Estimates from a network trained on simulations for real and hypothetical materials (not simulated directly).

1. V2Y24O41 (No. 16): ML-r2SCAN total (electronic + ionic) dielectric constant 17.6
2. IrCuSrO6 (No. 149): ML-r²SCAN and HSE06 total (electronic + ionic) dielectric constant 16.0
3. Mo3Ni2O8 (No. 186): ML-r²SCAN+U and HSE06 total (electronic + ionic) dielectric constant 11.6
4. MnSrO2Cl (No. 63): ML-r²SCAN+U and HSE06 total (electronic + ionic) dielectric constant 8.6
5. MnFeS2O8 (No. 31): ML-r²SCAN+U and HSE06 total (electronic + ionic) dielectric constant 9.2
6. Gd2Zr3TiO11 (P-4): ML-r²SCANh total (electronic + ionic) dielectric constant 27.6
7. RbNbTe5 (P21/c): ML-r²SCANh total (electronic + ionic) dielectric constant 16.0
8. ZnCd2S3 (No. 36): ML-r²SCAN and HSE06 total (electronic + ionic) dielectric constant 8.5
9. Tl3ScSb2S6 (C2/m): ML-r2SCAN total (electronic + ionic) dielectric constant 93
10. YCa4AsS4 (No. 14): ML-r2SCAN total (electronic + ionic) dielectric constant 14.7
11. La2SbO5F (No. 14): ML-r2SCAN total (electronic + ionic) dielectric constant 17.6
12. RuOF2 (Pca21): ML-r²SCAN and r²SCAN+rVV10 total (electronic + ionic) dielectric constant 13.3